Surrogate-model predictions

| Crystal | Theory | Remark | Ideal work of separation [J m-2] |
|---|---|---|---|
| film of B32 LiGa(110) on Mn5Si3-type Y5Si3(10-10) | estimated r2SCAN+rVV10 | - | 1.89 |
| Pm-3n Nb3Sn(110) on Pnma LaGaO3(001) | estimated r2SCAN+rVV10 | this method failed a lab check: work of separation | 2.88 |